Output of a DFT surrogate (not calculations).

compound	theory	remark	Φ_Bn [eV]
I4/mmm Pt₂Si(100)/Pm3̄m LaAlO₃(100) contact, coincidence cell 3	ML-r2SCAN+rVV10 with HSE06 band edges	this method failed a lab check	1.78
Fm-3m Cu(111) on P2/c LuTaO4(11-1)	ML-r2SCAN+rVV10 with HSE06 band edges	this method failed a lab check	1.65
Pm3̄m NbRh₃(110)/P2₁/c La₂SiO₅(100) contact	ML-r2SCAN+rVV10 with HSE06 band edges	this method failed a lab check	2.15
Pm3̄m YMg(100)/I4mm Pb₂ZrTiO₆(110) [perovskite (100)] contact	ML-r2SCAN+rVV10 with HSE06 band edges	this method failed a lab check	0.26
Cmcm BaPd(111)/Fd3̄m C(111) contact, coincidence cell 4	ML-r2SCAN+rVV10 with HSE06 band edges	this method failed a lab check	4.04
P6₃/mmc Tc(0001)/P3̄m1 HfS₂(0001) contact	ML-r2SCAN+rVV10 with HSE06 band edges	this method failed a lab check	0.19
Fm3̄m Cu(100)/P3̄m1 CaMg₂Bi₂(0001) contact	ML-r2SCAN+rVV10 with HSE06 band edges	this method failed a lab check	0.47
C2/m Ni₃Sn₄(001)/Ibam Na₃AgO₂(001) contact	ML-r2SCAN+rVV10 with HSE06 band edges	this method failed a lab check	0.77
P-6m2 WC(10-10) on I-42m Cu2CdGeTe4(110)	ML-r2SCAN+rVV10 with HSE06 band edges	this method failed a lab check	0.22
Pm3̄m Ti₃AlN(100)/P2₁/c XeF₄(100) contact	ML-r2SCAN+rVV10 with HSE06 band edges	this method failed a lab check	1.49
I4/m Nb5Te4(110) on Cmcm DyCl3(010)	ML-r2SCAN+rVV10 with HSE06 band edges	this method failed a lab check; 4f levels left out	0.37
P63/mmc Ru(10-10) on F-43m BP(100)	ML-r2SCAN+rVV10 with HSE06 band edges	this method failed a lab check	1.23
I4/mmm Gd₂BiO₂(101)/Fm3̄m HgF₂(100) contact	ML-r2SCAN+rVV10 with HSE06 band edges	this method failed a lab check; 4f levels left out	-0.02
Pm-3m Ni3Si(100) on Fd-3m C(100), fit 3	ML-r2SCAN+rVV10 with HSE06 band edges	this method failed a lab check	4.33
P4₂/mnm RuO₂(100)/P3̄m1 SrZn₂As₂(0001) contact	ML-r2SCAN+rVV10 with HSE06 band edges	this method failed a lab check	1.02
Pm3̄m LuMg(111)/R3̄m SnSb₂Te₄(0001) contact	ML-r2SCAN+rVV10 with HSE06 band edges	this method failed a lab check	0.01
P3̄m1 TiTe₂(0001)/Fm3̄m CdO(100) contact	ML-r2SCAN+rVV10 with HSE06 band edges	this method failed a lab check	-0.06
P6₃/mmc Cd(101̄0)/P2₁/c ZrO₂(111) contact	ML-r2SCAN+rVV10 with HSE06 band edges	this method failed a lab check	1.05
Pm3̄m ErMg(100)/I4/mmm Ca₄Bi₂O(001) contact	ML-r2SCAN+rVV10 with HSE06 band edges	this method failed a lab check; 4f levels left out	0.04
Im-3m Fe(110) on P21/m V2O5(001)	ML-r2SCAN+rVV10 with HSE06 band edges	this method failed a lab check	0.33
C2/m CuAl(101̄)/R3̄c AlF₃(011̄2) contact	ML-r2SCAN+rVV10 with HSE06 band edges	this method failed a lab check	2.52
P6₃/mmc Co(0001)/I4₁/amd YPO₄(100) contact	ML-r2SCAN+rVV10 with HSE06 band edges	this method failed a lab check	3.36
Fm3̄m Cu(111)/R3̄m Bi₂Se₃(0001) contact	ML-r2SCAN+rVV10 with HSE06 band edges	this method failed a lab check	-0.87
P63/mmc Ti3AlC2(0001) on P63/mmc InGaO3(0001)	ML-r2SCAN+rVV10 with HSE06 band edges	this method failed a lab check	-0.31
P-62m Yb3Si5(10-10) on P42/nmc ZrO2(001)	ML-r2SCAN+rVV10 with HSE06 band edges	this method failed a lab check	1.02
Cmcm CaAg(001)/P6₃22 SrTa₄O₁₁(112̄0) contact	ML-r2SCAN+rVV10 with HSE06 band edges	this method failed a lab check	0.62
Pm3̄n V₃Si(100)/Pnma CaSc₂O₄(001) contact	ML-r2SCAN+rVV10 with HSE06 band edges	this method failed a lab check	1.13
P6₃mc Ru₇B₃(0001)/P3₁21 AlAsO₄(0001) contact	ML-r2SCAN+rVV10 with HSE06 band edges	this method failed a lab check	1.49
P42/mnm TaO2(100) on Fddd RuGa2(010)	ML-r2SCAN+rVV10 with HSE06 band edges	this method failed a lab check	0.73
C2/m Ni₃Sn₄(100)/Pm3̄m Mg₃NF₃(100) contact	ML-r2SCAN+rVV10 with HSE06 band edges	this method failed a lab check	2.44
Pm3̄m PrMg(110)/P3̄m1 MgO₂H₂(0001) contact, coincidence cell 2	ML-r2SCAN+rVV10 with HSE06 band edges	this method failed a lab check; 4f levels left out	1.78
Fm-3m HfC(100) on Pmc21 AlInN2(010) [wurtzite (10-10)]	ML-r2SCAN+rVV10 with HSE06 band edges	this method failed a lab check	0.74